BiIn₂K₂Sb (P4/nmm, tetragonal), Bi and K on each other's sites, charge: 0 by ML-r2SCAN meta-GGA -> close anti-site pair energy 1.6 eV
Ca₀.₈₅Hf₀.₁₅ amorphous alloy (1.964 g/cc) by ML-r2SCAN+rVV10 (remark: a learned potential made the glass) -> formation energy per atom 0.2 eV per atom
O₁₁Pt₂SbSc₃ (Fd3̄m, cubic), O interstitial by ML-r2SCAN with HSE06 band edges (remark: further charges may be stable) -> acceptor ionization energy (0/−) 2.0 eV
AgCd2InSe4 (I-42m), neutral Cd vacancy, Cd-rich by ML-r2SCAN meta-GGA -> formation energy E_f 3.1 eV
Pnma TiSi(001) on R-3m RbTmS2(0001), fit 2 by ML-r2SCAN+rVV10 with HSE06 band edges (remark: this method failed a lab check; 4f levels left out) -> n-type barrier height 2.9 eV
Pt₃Sn (111) in contact with ZnF₂ (110) by ML-r2SCAN+rVV10 with HSE06 band edges -> n-type barrier height 1.5 eV
BiLaS₃ (010) surface (Pnma, orthorhombic) by ML-r2SCAN+rVV10 -> VBM depth below vacuum 5.6 eV
CrMo₂S₂Se₂Te₂ (Pmm2, orthorhombic) by ML-r2SCAN+rVV10 -> ΔEf -0.6 eV per atom
O₁₄V₂W₃ (P3, trigonal) by ML-r2SCAN+rVV10 -> G 40 GPa
Ca₂PtSc₄Zn (R3̄m, rhombohedral) by ML-r2SCAN meta-GGA -> estimated band gap Eg 0.0 eV
AlMoNbO₇ (P1, triclinic) by ML-r2SCAN+rVV10 -> ΔEf -2.7 eV per atom
gadolinium oxyorthosilicate (Gd₂SiO₅) (Pnnm, orthorhombic), neutral Gd monovacancy, Gd-rich by ML-r2SCAN meta-GGA -> formation energy E_f 14.0 eV
NiRhTi₄ (Fmmm, orthorhombic) by ML-r2SCAN meta-GGA -> Drude plasma frequency 3.8 eV
CrNiO₃ (P1̄, triclinic) by ML-r2SCAN+U (remark: without LO-TO splitting) -> highest-frequency Γ mode without LO–TO splitting 679 1/cm
FeO₆PbTe₂ (C2/c, monoclinic) by ML-r2SCAN+U -> static dielectric constant κ 18
Tl2AcMnO6 (P1) by ML-r2SCAN meta-GGA -> electron effective mass m* 0.4 m0
AgZn/InAlP₂ (001) metal-semiconductor junction by ML-r2SCAN meta-GGA -> interface energy 0.6 J m⁻²
molybdenum triselenide (MoSe₃) (P1̄, triclinic) by ML-r2SCAN meta-GGA -> electron effective mass m* 0.8 m0
a-La₀.₄₅Si₀.₃₄Al₀.₂₁O₁.₆₇ by ML-r2SCAN meta-GGA (remark: a learned potential made the glass) -> static dielectric constant ε0 14
IrGaO2 (P63/mmc), (21-30) surface by ML-r2SCAN meta-GGA -> work function 4.8 eV
a-Si₀.₁₇Sb₀.₁Se₀.₇₃ by ML-r2SCAN+D3 (remark: a learned potential made the glass) -> formation energy per atom -0.2 eV per atom
K(110) on LaGaO3(120) (orthorhombic perovskite structure) by ML-r2SCAN+rVV10 with HSE06 band edges -> n-type barrier height 1.5 eV
a-Ge₀.₂₁Sb₀.₁₆Te₀.₂Se₀.₄₃ by ML-r2SCAN+rVV10 (remark: a learned potential made the glass) -> elastic modulus 19 GPa
LaInO₃/BaHf₀.₇₅Sn₀.₂₅O₃ interface on PbSn₀.₅Ti₀.₅O₃(001) by an ML model of a dielectric-dependent hybrid + spin-orbit coupling (remark: this method failed a lab check) -> conduction band offset Ec(second layer) − Ec(first layer) 0.7 eV
a-Ta₀.₆₈B₀.₂Ba₀.₁₂O₂.₁₂ by ML-r2SCAN+rVV10 (remark: a learned potential made the glass) -> elastic modulus 74 GPa
YZn₃/Si (110) metal-semiconductor junction, with segregated La by ML-r2SCAN meta-GGA -> interface energy 0.2 J m⁻²
amorphous As61Sr39 oxynitride with 27% N by ML-r2SCAN meta-GGA (remark: a learned potential made the glass) -> formation energy per atom -2.0 eV per atom
Ba₃O₄Pt (I4/mmm, tetragonal), carriers: holes by ML-HSE06 with spin-orbit coupling where it matters, averaged at 300 K, over all directions -> direction-averaged hole mass from HSE06 1.8 m0
monolayer Bi2Se3 on TiTe2 by ML-r2SCAN+rVV10 -> unrelaxed work of adhesion 0.3 J m⁻²
In₀.₁₂₅Al₀.₃₁₂₅Ga₀.₅₆₂₅P/In₀.₁₈₇₅Ga₀.₈₁₂₅As₀.₃₁₂₅P₀.₆₈₇₅ interface on GaAs(110) by ML-HSE06 + spin-orbit coupling (remark: this method failed a lab check) -> valence band offset Ev(first layer) − Ev(second layer) -0.3 eV
Al3Lu on amorphous HfO2 by ML-r2SCAN meta-GGA (remark: a learned potential made the glass) -> unrelaxed W_sep 2.3 J m⁻²
AuFe₂Sn₃ (P4mm, tetragonal) by ML-r2SCAN meta-GGA -> G 32 GPa